# Approximate values from a learned model for known or invented materials

| formula | symmetry | method | onset of direct absorption at 1 per μm [eV] |
|---|---|---|---|
| CdCaK2Cl6 | Fm-3m | ML-r2SCAN+rVV10 shifted to the HSE06 gap | 5.9 |
| AuLaTe2 | P21/c | ML-r2SCAN+rVV10 shifted to the HSE06 gap | 1.2 |
| NaTlI4 | Cmcm | ML-r2SCAN+rVV10 shifted to the HSE06 gap | 1.9 |
| LaCoPaO6 | C2 | ML-r2SCAN+U shifted to the HSE06 gap | 3.1 |